Compound	Space group	Functional	Imaginary part of the interband dielectric function at 1.25 eV
V36Re3Os9Au2	Pmn21	ML-r2SCAN	49.6
Tb2ScS2	I4/mmm	ML-r2SCAN	17.7
ScAg3Zn8	P3m1	ML-r2SCAN	41.4
Ti₄Nb₄NiSnMo₂	I4/mmm, No. 139	ML-r2SCAN	42.5
Mg2Ag8As	P4/mmm	ML-r2SCAN	22.0
Sc₂NiZn₂	Ibam, No. 72	ML-r2SCAN	31.0
Zr3Sc3CuIrPt6	I4/mmm	ML-r2SCAN	26.9
CoNiSi₃	P6₃mc, No. 186	ML-r2SCAN	13.2
ScTaN2	P63/mmc	ML-r2SCAN	4.77
BaZr₃Co₅	Cmcm, No. 63	ML-r2SCAN	29.3
In₉Ga₂As	P4/mmm, No. 123	ML-r2SCAN	50.1
Ti₃Sn₂GeSb₈Au	Pmmm, No. 47	ML-r2SCAN	40.8
Mn₂GeN	P6₃/mmc, No. 194	ML-r2SCAN	32.4
YScPt₄Zn₂	P-6m2, No. 187	ML-r2SCAN	26.0
Zn₄Co₂Pt₃	C2/m, No. 12	ML-r2SCAN	33.6
Ti₅GaAl₂	I4/mmm, No. 139	ML-r2SCAN	30.5
Y₂Rh₄ZnSn₃	Pm-3, No. 200	ML-r2SCAN	21.6
Y4AlCBi	Cmcm	ML-r2SCAN	20.8
NbRh₉Zn₂	P4/mmm, No. 123	ML-r2SCAN	61
Sr8In12AgSn16Au3	P3m1	ML-r2SCAN	29.9
SrNiPtGe2	I-4m2	ML-r2SCAN	10.6
Y8P3Te4S	R-3m	ML-r²SCAN+rVV10	6.2
BaIrSi₂	C222₁, No. 20	ML-r2SCAN	16.9
Ca₆Mg₂In₁₇Sn₃Rh₁₄	P3m1, No. 156	ML-r2SCAN	25.4